{"formula": "InAs0.1875P0.8125/AlP0.375Sb0.625 interface, strained to GaSb (110)", "xc": "ML-HSE06 + spin-orbit coupling", "remark": "this method failed a lab check", "hole barrier from the first layer into the second [eV]": -0.30}
{"formula": "AlGa2CuTe2As2", "sg": "P-4m2", "case": "Mg(Cu) center, at the chemical potential limit most favorable to the defect", "xc": "ML-r2SCAN+rVV10 with HSE06 band edges", "remark": "further charges may be stable", "formation energy with Fermi level in mid gap [eV]": 0.69}
{"formula": "pyrochlore neodymium hafnate", "xc": "ML-r2SCAN", "remark": "without LO-TO splitting", "highest zone-center phonon frequency [cm-1]": 775}
{"formula": "Sc2Rh3Zn2", "sg": "C2/m", "xc": "ML-r2SCAN", "formation energy [eV/atom]": -0.71}